Output of a DFT surrogate.

copper containing dissolved bismuth at 500 kelvin was studied in ML-DFT (r2SCAN), where its free energy of segregation to grain boundaries equals -1.04 eV.
aluminum containing dissolved calcium at 650 kelvin was studied in ML-DFT (r2SCAN), where its free energy of segregation to grain boundaries equals -1.08 eV.
Within ML-DFT (r2SCAN), Mg in Ta at 700 K is found to have a free energy of segregation to grain boundaries of -0.64 eV.
tantalum containing dissolved aluminum at 600 kelvin was studied in ML-DFT (r2SCAN), where its free energy of segregation to grain boundaries equals -0.62 eV.
Within ML-DFT (r2SCAN), molybdenum containing dissolved chlorine at 550 kelvin is found to have a free energy of segregation to grain boundaries of -2.26 eV.
La in Rh at 400 K was studied in ML-DFT (r2SCAN), where its free energy of segregation to grain boundaries equals -1.80 eV.
tantalum containing dissolved magnesium at 450 kelvin was studied in ML-DFT (r2SCAN), where its free energy of segregation to grain boundaries equals -0.65 eV.
Within ML-DFT (r2SCAN), aluminum containing dissolved iridium at 450 kelvin is found to have a free energy of segregation to grain boundaries of -0.63 eV.
cobalt containing dissolved zirconium at 900 kelvin was studied in ML-DFT (r2SCAN), where its free energy of segregation to grain boundaries equals -0.97 eV.
Tl in hcp Co at 700 K was studied in ML-DFT (r2SCAN), where its free energy of segregation to grain boundaries equals -0.82 eV.
Within ML-DFT (r2SCAN), H in Ti at 650 K is found to have a free energy of segregation to grain boundaries of 0.01 eV.
Within ML-DFT (r2SCAN), aluminum containing dissolved zirconium at 900 kelvin is found to have a free energy of segregation to grain boundaries of -0.42 eV.
nickel containing dissolved potassium at 450 kelvin was studied in ML-DFT (r2SCAN), where its free energy of segregation to grain boundaries equals -2.03 eV.
H in Al at 550 K was studied in ML-DFT (r2SCAN), where its free energy of segregation to grain boundaries equals -0.20 eV.
copper containing dissolved oxygen at 900 kelvin was studied in ML-DFT (r2SCAN), where its free energy of segregation to grain boundaries equals -0.79 eV.
copper containing dissolved indium at 500 kelvin was studied in ML-DFT (r2SCAN), where its free energy of segregation to grain boundaries equals -0.56 eV.